Approximate values: calculated results with some random noise added.

For the change in the band offsets of Ge relative to Si0.25Ge0.75 for substitutional Pb on Ge or Si sites at the Ge/Si0.25Ge0.75(001) interface (1.59×10¹⁴ per cm²) (remark: the alloy is an ordered stand-in), the approximate DFT (r2SCAN) value is 0.0 eV.
In this work, the shift in band alignment of In0.5Ga0.5P with respect to GaAs for scandium sitting on gallium or indium sites where the In0.5Ga0.5P layer meets the underlying GaAs(001) (0.78×10¹⁴ per cm²) at the approximate DFT (r2SCAN) level is about 0.01 eV.
For an interstitial chlorine atom at the interface of In0.5Al0.5As grown on (001)-oriented In0.5Ga0.5As (1.44×10¹⁴ per cm²), approximate hybrid DFT (HSE06) gives the shift in band alignment of In0.5Al0.5As with respect to In0.5Ga0.5As as about -0.06 eV.
For a system consisting of the Te-on-N substitutional defect at the interface of Al0.25Ga0.75N on (0001)-oriented GaN (2.85×10¹⁴ per cm²), the approximate DFT (r2SCAN) shift in band alignment of Al0.25Ga0.75N with respect to GaN is 0.16 eV.
Approximate hybrid DFT (HSE06) predicts the band offset shift (Si0.75Ge0.25 − Si) for O as an interstitial at the interface of Si0.75Ge0.25 on Si(001) (1.69×10¹⁴ per cm²) (remark: the alloy is an ordered stand-in; a nearly equal site gives another shift) to be 0.06 eV.
